Output of a DFT surrogate for materials that may not exist.

Calculations on Bi2Al8O15 in P-1 with ML-r2SCAN + spin-orbit coupling yield a r2SCAN+SOC band gap of 3.4 eV.

Calculations on Cd2Gd2Ge2O in I4/mmm with ML-r2SCAN+rVV10 yield a Poisson's ratio of 0.26.

Calculations on KClO3 in R3m with ML-DFT-r2SCAN yield a highest longitudinal-optic (LO) polar mode frequency of 1059 cm^-1.

Calculations on La2Pd5Ge2 in P4/mmm with ML-DFT-r2SCAN yield a hyperbolic spectral bandwidth Δ(ħω) of 0.00 eV.

Calculations on Ca3Mn2HfO9 in P-3m1 with ML-r2SCAN+U yield a modulus of hydrostatic compression of 188 GPa.

Calculations on V on Al's site in BaAl2O4 in C2/c with ML-r2SCAN with HSE06 band edges (remark: further charges may be stable) yield a (0/1-) charge transition level below the CBM of 0.7 eV.

With ML-DFT-r2SCAN, we obtain for Heusler GdCu2In a reflection dip wavelength λ_dip of 448 nm.

With ML-GW (G₀W₀@r2SCAN), we obtain for ordered Sb2Se1.5S1.5 in P21/m a predicted smallest direct gap including spin–orbit coupling (SOC) of 1.6 eV.

With ML-r2SCAN+rVV10, we obtain for Fm-3m Yb(100) on P4/nmm InBi(001), fit 2 a CPD of -1.8 eV.

Calculations on BiFe2OsO8 in Cmmm with ML-r2SCAN+U yield a maximum plasma frequency of 0.9 eV.

With ML-DFT-r2SCAN, we obtain for NpCuAsO in P4/nmm a Fermi velocity vF (rms) of 1.9 ×10⁵ m/s.

Calculations on La5Al10Zn2Ni3 in Cmcm with ML-DFT-r2SCAN (remark: probably metallic, and in good metals electrons carry most of the heat) yield a minimum lattice thermal conductivity κ_min of 0.9 W/m-K.